Machine-learning estimates, not calculations

With ML-predicted r2SCAN+rVV10, we obtain for Im-3m K(110) on I-43d Sc4C3(110) (remark: this method failed a lab check: work of separation) a work of separation of 0.75 J/m².